ML estimates (not first-principles results):

When antisite N on the Si sublattice (N_Si) in GaBa2SiN (P2_1/m) is calculated with ML-r2SCAN+rVV10 with HSE06 band edges (remark: further charges may be stable), the transition level above valence band (+1/0) is 0.34 eV.
We ran ML-r2SCAN on the amorphous Al2O3/crystalline W3TaN4 interface, with 7 O/nm² at the interface (remark: a learned potential made the glass; this method failed a lab check) and found that its effective work function is 5.59 eV.
We ran ML-r2SCAN+rVV10 with HSE06 band edges on monolayer α-In2Se3 (octahedral In down) on VN(100) (remark: this method failed a lab check) and found that its electron barrier is -0.50 eV.
We ran ML-HSE06 on KB3O5 (Pna2_1) and found that its electronic permittivity is 2.36.
We ran ML-r2SCAN on barium aluminum germanide (BaAl2Ge) (P2_1/m) and found that its energy of formation is -0.41 eV per atom.
We ran ML-r2SCAN on Y2ThGeNb2O12 (P2_1) and found that its bulk modulus is 160 GPa.
When gold dissolved at low concentration in Fe (Fm-3m) is calculated with ML-r2SCAN, the heat of solution from its element is 1.07 eV.
We ran ML-r2SCAN with HSE06 band edges on a film of NbCr2 on InGaP2 (110) (remark: this method failed a lab check) and found that its electron barrier is 0.77 eV.
We ran ML-r2SCAN with HSE06 band edges on a substitutional N impurity at the Se site (N_Se) in stannite-type InZn2CuSe4 (remark: further charges may be stable) and found that its transition level above valence band (0/-1) is 0.19 eV.
We ran ML-r2SCAN+D3 on glassy Sb0.13Te0.87 (remark: a learned potential made the glass) and found that its formation energy is 0.08 eV/atom.
We ran ML-r2SCAN+U on titanium niobium oxide (TiNbO4) (Pnc2) and found that its energy of formation is -3.08 eV per atom.
When the neutral Er vacancy (V_Er) in monoclinic ErP5O14 (μ_Er at the Er-rich limit) is calculated with ML-r2SCAN, the defect formation energy is 16.49 eV.
When cesium chromium sulfide (Cs4Cr2S5) (P-1) is calculated with ML-r2SCAN+rVV10 and HSE06, the static permittivity is 7.9.
When magnesium cobalt iron oxide (Mg5CoFe12O24) (Imm2) is calculated with ML-r2SCAN, the shear modulus is 77 GPa.
When strontium chromium molybdenum oxide (Sr3Cr2MoO9) (P-3m1) (evaluated at temperature T = 300 K) is calculated with ML-r2SCAN+U, the isotopically pure lattice thermal conductivity is 6.9 W/(m K).
We ran ML-r2SCAN on CaTi11H24 (R-3) and found that its shear modulus is 56 GPa.
We ran ML-r2SCAN+U+rVV10 on manganese thallium zinc fluoride (Mn7Tl2Zn2F20) (R-3m) (remark: without LO-TO splitting) and found that its top optical phonon is 491 cm⁻¹.
We ran ML-r2SCAN+U on CH3ZrO7S (P4_3) and found that its estimated band gap is 4.44 eV.
We ran ML-HSE06 on the (130) surface plane of CuC8H16S4Br (I4) (from the bulk band edges) and found that its ionization potential is 5.22 eV.
We ran ML-r2SCAN on the (10-110) surface plane of intermetallic La2Rh3Sn (R-3m) and found that its work function is 3.20 eV.
We ran ML-r2SCAN on the (010) surface plane of ordered Gd3Ga0.875Al0.125O6 (Cm) and found that its surface energy is 1.38 J/m².
When CaRu4Sb12 (Im-3) is calculated with ML-r2SCAN, the estimated band gap is 0.00 eV.
We ran ML-r2SCAN on YTaFe2Ge2C (Cm) and found that its shear modulus is 77 GPa.
When orthorhombic SiS2 (110)/tetragonal SnO2 (100) is calculated with ML-r2SCAN+rVV10 (remark: this method failed a lab check), the work of separation is 0.19 J/m².
When the IrTe2–1L MoTe2 interface is calculated with ML-r2SCAN+rVV10, the unrelaxed work of separation is 0.35 J/m².
When rhombohedral LaAlO3 (11-20)/cubic GaAs (110) is calculated with ML-r2SCAN+rVV10 (remark: this method failed a lab check), the work of separation is 1.23 J/m².
We ran ML-r2SCAN on intermetallic SrZn2Ga2 (I4/mmm) and found that its plasma frequency is 6.26 eV.
We ran ML-r2SCAN+D3 on amorphous Si37Ga30Sb7Te26 (remark: a learned potential made the glass) and found that its formation energy is -0.12 eV/atom.
When bilayer FeCl2 is calculated with ML-r2SCAN+rVV10 (remark: this method failed a lab check), the work of separation is 0.207 J/m².
When SrCaScRuO6 (P21) is calculated with ML-r2SCAN, the energy of formation is -2.78 eV per atom.
We ran ML-HSE06 on the (001) surface of MnSnBr4 (C2/m) (from the bulk band edges) and found that its ionization potential is 6.35 eV.
When PdOS (P2_13) is calculated with ML-r2SCAN, the shear modulus is 36.4 GPa.